Output of a DFT surrogate for known or invented materials (not first-principles results):

junction between In0.0625Al0.5Ga0.4375As and GaAsP (P fraction 0.125), pseudomorphic on InP(001); ML-HSE06 + SOC (remark: this method failed a lab check); band offset CBM(GaAs0.875P0.125) − CBM(In0.0625Al0.5Ga0.4375As): -0.4 eV
junction between In0.0625Al0.3125Ga0.625P and GaAs, pseudomorphic on GaAs(001); ML-HSE06 + SOC (remark: this method failed a lab check); band offset CBM(GaAs) − CBM(In0.0625Al0.3125Ga0.625P): 0.0 eV
junction between GaAsP (P fraction 0.625) and In0.4375Ga0.5625As0.125P0.875, pseudomorphic on GaAs(001); ML-HSE06 + SOC (remark: this method failed a lab check); band offset CBM(In0.4375Ga0.5625As0.125P0.875) − CBM(GaAs0.375P0.625): -0.1 eV
junction between AlGaN (Al fraction 0.625) and In0.0625Al0.875Ga0.0625N, pseudomorphic on ZnO(0001); ML-HSE06 + SOC (remark: this method failed a lab check); band offset CBM(In0.0625Al0.875Ga0.0625N) − CBM(Al0.625Ga0.375N): 0.2 eV
junction between InAlN (In fraction 0.25) and Mg0.125Cd0.25Zn0.625O, pseudomorphic on GaN(10−10); ML-HSE06 + SOC (remark: this method failed a lab check); band offset CBM(Mg0.125Cd0.25Zn0.625O) − CBM(In0.25Al0.75N): -0.8 eV
ZnO/In0.1875Al0.1875Ga0.625N on ZnO(10−10); ML-HSE06 + SOC (remark: this method failed a lab check); band offset CBM(In0.1875Al0.1875Ga0.625N) − CBM(ZnO): 0.0 eV
junction between ZnTe and CdSeTe (Te fraction 0.3125), pseudomorphic on ZnTe(001); ML-HSE06 + SOC (remark: this method failed a lab check); band offset CBM(CdSe0.6875Te0.3125) − CBM(ZnTe): -1.2 eV
junction between In0.125Ga0.875As0.125Sb0.875 and InGaSb (In fraction 0.1875), pseudomorphic on GaP0.3125Sb0.6875(001); ML-HSE06 + SOC (remark: this method failed a lab check); band offset CBM(In0.1875Ga0.8125Sb) − CBM(In0.125Ga0.875As0.125Sb0.875): 0.1 eV